Estimated by a model fitted to DFT

zinc-blende SiC, Fe_i interstitial beside a Cu_i interstitial by ML-estimated HSE06 -> reaction energy gain for Cu_i(+1) + Fe_i(+2) → Cu_i–Fe_i(+3) -0.39 eV
monoclinic HfO2, single Na atom replacing Hf with substitutional S on the O site as its nearest neighbour by ML-estimated HSE06 -> neutral-state association energy 4.44 eV